Estimates from a network trained on simulations

| crystal | symmetry | method | formation energy per atom [eV/atom] |
|---|---|---|---|
| Cs2ZrSBr5 | I4mm | ML-r²SCAN+U+rVV10 | -1.74 |